Predictions of a model fitted to DFT (not calculations).

[ML-r2SCAN] LaThAlInAu (R-3m): permittivity at 633 nm (ε2) = 22.1
[ML-r2SCAN] HfNiZnPd (Pmmm): permittivity at 633 nm (ε2) = 19.6
[ML-r2SCAN] Sm2CuAg3Pd4 (P31m): permittivity at 633 nm (ε2) = 15.4
[ML-r2SCAN] Th2GeSn (P21/m): permittivity at 633 nm (ε2) = 18.7
[ML-r2SCAN] MgCu2Si2 (I4/mmm): permittivity at 633 nm (ε2) = 11.6
[ML-r2SCAN] Zn5Sn2 (Ibam): permittivity at 633 nm (ε2) = 27.8
[ML-r2SCAN+rVV10] Y6Ge2SbSe3 (C2/m): permittivity at 633 nm (ε2) = 9.8
[ML-r2SCAN] Hf3TaNiSn15Pd3 (R3m): permittivity at 633 nm (ε2) = 30.9
[ML-r2SCAN] ScTiAg4Al2 (I41/amd): permittivity at 633 nm (ε2) = 14.8
[ML-r2SCAN] Ac6Hf4Si2B2Se3N3 (C2/m): permittivity at 633 nm (ε2) = 9.7
[ML-r2SCAN] CaRh3Mg2 (P6/mmm): permittivity at 633 nm (ε2) = 15.4
[ML-r2SCAN+rVV10] CoGeBi2Sb2Rh (I-42d): permittivity at 633 nm (ε2) = 31.2
[ML-r2SCAN] HfAgAu (P4/nmm): permittivity at 633 nm (ε2) = 22.2
[ML-r2SCAN] Zr5Ga3O (P63/mcm): permittivity at 633 nm (ε2) = 19.2
[ML-r2SCAN] La3TlN (Pm-3m): permittivity at 633 nm (ε2) = 19.2
[ML-r2SCAN] Ba2AgGa3 (Fmmm): permittivity at 633 nm (ε2) = 8.3